Estimates for ideal, clean interfaces

{"compound": "FeNi₃ (111) grown on tellurium (101̄0)", "method": "ML-r²SCAN+rVV10", "remark": "this method failed a lab check: work of separation", "work of separation [J/m²]": 2.1}
{"compound": "diniobium carbide (011) grown on MgAu (111)", "method": "ML-r²SCAN+rVV10", "work of separation [J/m²]": 2.4}
{"compound": "LaAsTe (101) grown on neodymium diselenide (100)", "method": "ML-r²SCAN+rVV10", "work of separation [J/m²]": 0.6}
{"compound": "LaRh (010) grown on HfIr₃ (100)", "method": "ML-r²SCAN+rVV10", "work of separation [J/m²]": 4}